1. Pm-3m K3OI(100) on Fm-3m MgO(100), fit 2: ML-r²SCAN+rVV10 (remark: this method failed a lab check) work of separation 0.7 J/m²
2. C15 PrMg2 (100) with a rock-salt magnesium oxide (100) overlayer: ML-r²SCAN+rVV10 (remark: this method failed a lab check) work of separation 0.8 J/m²
3. antifluorite sodium oxide (111) with a cubic cadmium fluoride (111) overlayer, lattice match 2: ML-r²SCAN+rVV10 (remark: this method failed a lab check) work of separation 0.5 J/m²
4. cubic lithium telluride (110) with a cation-ordered rock-salt lithium orthoniobate (110) overlayer, lattice match 3: ML-r²SCAN+rVV10 (remark: this method failed a lab check) work of separation 0.5 J/m²
5. tetragonal barium trisulfide (100) with a rock-salt sodium iodide (100) overlayer, lattice match 2: ML-r²SCAN+rVV10 (remark: this method failed a lab check) work of separation 0.3 J/m²
6. tetragonal InGaP2 (112) [zincblende (110)] with a tetragonal zirconium dihydride (101) overlayer: ML-r²SCAN+rVV10 (remark: this method failed a lab check) work of separation 1.4 J/m²
7. orthorhombic copper monotelluride (001) with a cubic ceria (111) overlayer, lattice match 2: ML-r²SCAN+rVV10 (remark: this method failed a lab check) work of separation 0.3 J/m²
8. tetragonal tin monoxide (001) with an orthorhombic Ru5Si3 (110) overlayer: ML-r²SCAN+rVV10 (remark: this method failed a lab check) work of separation 1.8 J/m²
9. trigonal SrZn2As2 (0001) with a tetragonal potassium tetrachloropalladate(II) (100) overlayer: ML-r²SCAN+rVV10 (remark: this method failed a lab check) work of separation 0.2 J/m²
10. P4/nmm ZrSiS(001) on F-43m YNiBi(110): ML-r²SCAN+rVV10 (remark: this method failed a lab check) work of separation 1.0 J/m²
11. tetragonal cadmium tin phosphide (110) with a trigonal tantalum hemicarbide (01-11) overlayer: ML-r²SCAN+rVV10 (remark: this method failed a lab check) work of separation 2.2 J/m²
12. hexagonal strontium (0001) with a tetragonal niobium arsenide (001) overlayer: ML-r²SCAN+rVV10 (remark: this method failed a lab check) work of separation 2.2 J/m²
13. P42/mmc PtS(101) on Cmcm InPO4(112): ML-r²SCAN+rVV10 (remark: this method failed a lab check) work of separation 0.9 J/m²
14. R-3m NaScO2(0001) on R3c LiNbO3(11-20): ML-r²SCAN+rVV10 (remark: this method failed a lab check) work of separation 0.8 J/m²
15. hexagonal molybdenum disulfide (0001) with a half-Heusler yttrium platinum antimonide (110) overlayer: ML-r²SCAN+rVV10 (remark: this method failed a lab check) work of separation 0.7 J/m²
16. Fm-3m LuS(100) on Pna21 CdP2(100): ML-r²SCAN+rVV10 (remark: this method failed a lab check) work of separation 0.9 J/m²
17. fluorite-type PtIn2 (111) with a tetragonal copper gallium diselenide (110) overlayer, lattice match 2: ML-r²SCAN+rVV10 (remark: this method failed a lab check) work of separation 0.8 J/m²
18. cubic calcium telluride (100) with a cubic FeCo (110) overlayer: ML-r²SCAN+rVV10 (remark: this method failed a lab check) work of separation 1.3 J/m²
19. C15 HfMo2 (110) with a rhombohedral B13C2 (01-12) overlayer: ML-r²SCAN+rVV10 (remark: this method failed a lab check) work of separation 5.3 J/m²
20. monoclinic tantalum oxynitride (100) with an α-BiTaO4 (010) overlayer: ML-r²SCAN+rVV10 (remark: this method failed a lab check) work of separation 0.7 J/m²
21. hexagonal Pm (0001) with an orthorhombic dimolybdenum carbide (010) overlayer: ML-r²SCAN+rVV10 (remark: this method failed a lab check) work of separation 3.7 J/m²
22. P3121 Te(10-10) on Fm-3m ZrC(100): ML-r²SCAN+rVV10 (remark: this method failed a lab check) work of separation 0.9 J/m²
23. tetragonal bismuth oxyselenide (112) with a cubic indium antimonide (110) overlayer, lattice match 2: ML-r²SCAN+rVV10 (remark: this method failed a lab check) work of separation 0.5 J/m²
24. cubic lithium telluride (111) with a trigonal SrMg2Sb2 (10-11) overlayer: ML-r²SCAN+rVV10 (remark: this method failed a lab check) work of separation 0.6 J/m²